Machine-learning estimates, not calculations

## P6$_{3}$/mmc Sc$_{2}$O$_{2}$S(0001) grown on R$\bar{3}$m NaRhO$_{2}$(0001)
ML-predicted r²SCAN+rVV10 results
work of separation: 0.7 J/m²

## P-62m Pd2Ge(10-10) on Cmcm ZrGe2(010)
ML-predicted r²SCAN+rVV10 results
work of separation: 2.86 J/m²

## P4$_{2}$/mnm TaO$_{2}$(110) grown on Fm$\bar{3}$m SrO(100)
ML-predicted r²SCAN+rVV10 results
remark: this method failed a lab check: work of separation
work of separation: 1.49 J/m²

## Cmcm ScGe$_{2}$(010) grown on Pm$\bar{3}$m NbRh$_{3}$(100)
ML-predicted r²SCAN+rVV10 results
work of separation: 4.85 J/m²

## Pnma NaMgF$_{3}$(010) grown on R$\bar{3}$m CaCN$_{2}$(01$\bar{1}$2)
ML-predicted r²SCAN+rVV10 results
work of separation: 0.94 J/m²

## Fd$\bar{3}$m LuRh$_{2}$(111) grown on P6$_{3}$/mmc Ta$_{4}$AlC$_{3}$(0001)
ML-predicted r²SCAN+rVV10 results
work of separation: 5.33 J/m²

## P6$_{3}$22 Ni$_{3}$N(10$\bar{1}$1) grown on P6$_{3}$/mmc Mg(10$\bar{1}$1)
ML-predicted r²SCAN+rVV10 results
work of separation: 3.2 J/m²

## P6$_{3}$/mmc Sm(0001) grown on I4/mmm Sr$_{4}$As$_{2}$O(001)
ML-predicted r²SCAN+rVV10 results
remark: this method failed a lab check: work of separation
work of separation: 1 J/m²

## Fm$\bar{3}$m Co(100) grown on R$\bar{3}$m Sr$_{2}$NI(10$\bar{1}$4)
ML-predicted r²SCAN+rVV10 results
remark: this method failed a lab check: work of separation
work of separation: 0.81 J/m²

## F-43m TiCoSb(110) on Fm-3m K2PdCl6(110)
ML-predicted r²SCAN+rVV10 results
work of separation: 1.9 J/m²

## Pmc21 ScAlN2(100) [wurtzite (11-20)] on P3121 GeO2(10-10)
ML-predicted r²SCAN+rVV10 results
work of separation: 3.04 J/m²

## Fm$\bar{3}$m PbS(110) grown on R3m CsGeI$_{3}$(11$\bar{2}$0)
ML-predicted r²SCAN+rVV10 results
work of separation: 0.28 J/m²

## F$\bar{4}$3m CdS(110) grown on Fm$\bar{3}$m TbN(100)
ML-predicted r²SCAN+rVV10 results
work of separation: 0.75 J/m²

## Pnma ThS$_{2}$(001) grown on Pm$\bar{3}$m Na$_{3}$OCl(100)
ML-predicted r²SCAN+rVV10 results
work of separation: 1.53 J/m²

## Im-3m V(111) on F-43m SiC(100)
ML-predicted r²SCAN+rVV10 results
remark: this method failed a lab check: work of separation
work of separation: 6.09 J/m²

## Pm$\bar{3}$m ScPt$_{3}$(111) grown on Pm$\bar{3}$n V$_{3}$Ge(111)
ML-predicted r²SCAN+rVV10 results
work of separation: 4.15 J/m²

## C2/m Ni3Sn4(100) on P63/mmc Er(0001)
ML-predicted r²SCAN+rVV10 results
work of separation: 3.45 J/m²

## Pm$\bar{3}$m AuZn(100) grown on Im$\bar{3}$m Ra(110)
ML-predicted r²SCAN+rVV10 results
work of separation: 1.91 J/m²

## P6$_{3}$/mmc Cd(0001) grown on F$\bar{4}$3m CdTe(110)
ML-predicted r²SCAN+rVV10 results
remark: this method failed a lab check: work of separation
work of separation: 0.44 J/m²

## P2$_{1}$3 PtAl(110) grown on Fm$\bar{3}$m CeO$_{2}$(110)
ML-predicted r²SCAN+rVV10 results
remark: this method failed a lab check: work of separation
work of separation: 2.33 J/m²

## P$\bar{6}$m2 GaSe(0001) grown on Fd$\bar{3}$m C(111)
ML-predicted r²SCAN+rVV10 results
work of separation: 0.96 J/m²

## P$\bar{3}$m1 PtSe$_{2}$(0001) grown on Fdd2 PdF$_{4}$(110)
ML-predicted r²SCAN+rVV10 results
remark: this method failed a lab check: work of separation
work of separation: 0.66 J/m²

## Fm$\bar{3}$m PbF$_{2}$(111) grown on F$\bar{4}$3m GaAs(111)B
ML-predicted r²SCAN+rVV10 results
work of separation: 0.49 J/m²

## P6$_{3}$/mmc Ti$_{2}$AlC(0001) grown on Pm$\bar{3}$m SrTiO$_{3}$(100)
ML-predicted r²SCAN+rVV10 results
remark: this method failed a lab check: work of separation
work of separation: 3.25 J/m²

## P6$_{3}$/mmc ZrNi$_{3}$(10$\bar{1}$0) grown on I4/mmm BaO$_{2}$(110)
ML-predicted r²SCAN+rVV10 results
remark: this method failed a lab check: work of separation
work of separation: 2.67 J/m²

## P6$_{3}$/mmc AuSn(10$\bar{1}$1) grown on Pnma Ir$_{2}$Si(001)
ML-predicted r²SCAN+rVV10 results
work of separation: 2.56 J/m²

## Pm-3m NbIr3(111) on P6/mmm ThNi2(10-10)
ML-predicted r²SCAN+rVV10 results
work of separation: 4.29 J/m²

## Pm-3m TiIr3(110) on Pnma SnS(100)
ML-predicted r²SCAN+rVV10 results
remark: this method failed a lab check: work of separation
work of separation: 2.67 J/m²

## P6/mmm LaGa$_{2}$(0001) grown on Fd$\bar{3}$m LaRu$_{2}$(111)
ML-predicted r²SCAN+rVV10 results
work of separation: 2.89 J/m²

## P6$_{3}$/mmc Pt$_{2}$B(0001) grown on P$\bar{3}$m1 HfSe$_{2}$(0001)
ML-predicted r²SCAN+rVV10 results
remark: this method failed a lab check: work of separation
work of separation: 0.77 J/m²

## Pnma Ni$_{2}$Si(100) grown on Pm$\bar{3}$m CoGa(110)
ML-predicted r²SCAN+rVV10 results
work of separation: 3.38 J/m²

## Pt$_{3}$Sn(111) coating on rock salt-type VN(001)
ML-predicted r²SCAN+rVV10 results
remark: this method has passed no lab check, and failed one on pairs that react
work of separation: 1.73 J/m²